Estimated by a model fitted to DFT

## HfZrO4 in Pc, cadmium atom occupying a zirconium site next to titanium replacing a zirconium atom, an ordered alloy
estimated HSE06 results
remark: shallow levels aren't counted
transition level above valence band (0/-1): 1.06 eV

## rhombohedral LaAlO3 in R-3c, complex of Zn replacing a La atom and the Al vacancy
ML-estimated HSE06 results
complex binding energy for total charge -2: 0.55 eV

## cubic Y2O3, Li on Y's site next to interstitial O
ML-estimated HSE06 results
complex binding energy, Li_Y(-2) + O_i(0) → Li_Y–O_i(-2): 0.61 eV

## Ga2O3 in C2/m, Au_int with charge +3, β-phase
ML-estimated r2SCAN results
long-range migration barrier: 1.06 eV

## rutile SnO2, interstitial C and the As-on-Sn substitution on neighbouring sites
ML-estimated HSE06 results
binding energy of the complex formed via As_Sn(+1) + C_i(0) → As_Sn–C_i(+1): 1.96 eV

## ceria (CeO2) in Fm-3m, complex of P at a site normally held by O and interstitial Cu at nearest-neighbour separation
estimated HSE06 results
remark: shallow levels aren't counted
transition level above valence band (+1/0): 1.94 eV

## hafnon, HfSiO4, Se_O substitution paired with a nickel interstitial
ML-estimated HSE06 results
binding energy, neutral complex from neutral partners: 0.65 eV

## silicon, Si vacancy next to the Ge_Si substitutional defect
ML-estimated HSE06 results
binding energy (positive if they attract) (Ge_Si(0) + v_Si(+1) → Ge_Si–v_Si(+1)): 0.5 eV